formula & space group & system & method & remark & result \\
\hline
P3121 BeF2(10-10) on P3221 SiO2(10-10) & - & - & ML-r²SCAN+rVV10 & this method failed a lab check & work of separation per unit area 2.96 J/m2 \\
CoInO$_{3}$(10$\bar{1}$1) surface & P6$_{3}$/mmc & from the bulk band edges & ML-r²SCAN & - & IP 5.27 eV \\
Y2In on β-Ga2O3(-201) & - & - & ML-r²SCAN with HSE06 band edges & this method failed a lab check & n-type Schottky barrier -0.23 eV \\
BaZr$_{0.25}$Ti$_{0.75}$O$_{3}$/Ba$_{0.5}$Pb$_{0.5}$ZrO$_{3}$ heterojunction, strained to BaZr$_{0.75}$Sn$_{0.25}$O$_{3}$ (001) & - & - & an ML model of a dielectric-dependent hybrid+SOC & this method failed a lab check & CBO (Ba$_{0.5}$Pb$_{0.5}$ZrO$_{3}$ relative to BaZr$_{0.25}$Ti$_{0.75}$O$_{3}$) 1.51 eV \\
YAlGeO5 & Pm & - & ML-HSE06 & - & estimated bandgap 5.45 eV \\
ZrTiO3 & C2 & - & ML-HSE06 & - & high-frequency dielectric constant 6.93 \\
Pt$_{2}$Sn$_{3}$/4H-SiC(0001) Schottky junction & - & - & ML-r²SCAN & - & interfacial energy 1.36 J/m2 \\
MgSb4Se7 & P-3m1 & N on Se's site, in the growth that favours it most & ML-r²SCAN+rVV10 with HSE06 band edges & further charges may be stable & ΔH$_{f}$ (E$_{F}$ = E$_{VBM}$ + E$_{g}$/2) 2.34 eV \\
BeNb$_{3}$B$_{5}$ & R32 & - & ML-r²SCAN & - & ħω_p (r²SCAN) 5.53 eV \\
Ge$_{28}$Se$_{64}$Si$_{8}$ glass & - & - & ML-r²SCAN+D3 & a learned potential made the glass & formation energy E$_{f}$ -0.23 eV/atom \\
Bi$_{2}$S$_{3}$(100) surface & I4$_{1}$/amd & - & ML-r²SCAN & - & IP 5.47 eV \\
1T-TaSe$_{2}$/monolayer ZrSe$_{2}$ contact & - & - & ML-r²SCAN+rVV10 with HSE06 band edges & this method failed a lab check & n-type Schottky barrier 0.26 eV \\